Compound  Functional  Smallest cross-interface atomic separation [Å]
P63/mmc Er(10-11) on Pnma Ir2Si(001)  ML-r²SCAN+rVV10  2.61